Surrogate-model predictions

Within ML-predicted r2SCAN+rVV10, Pa(110) on LaCu2(10-11) is found to have a work of separation of 2.67 J/m².